Values estimated by a neural network for known or invented materials (not first-principles results)

At the ML-r2SCAN with hybrid band edges level, amorphous Al0.9Sc0.1O0.91N0.39 on GaN (remark: a learned potential made the glass; this method failed a lab check) shows a conduction band offset (barrier for electrons) of 1.93 eV.
According to ML-r2SCAN meta-GGA, crystalline triniobium aluminide/a-Al2O3, with 2 interfacial O atoms per nm² (remark: a learned potential made the glass) has a work of separation W_sep without relaxation of 2.41 J m-2.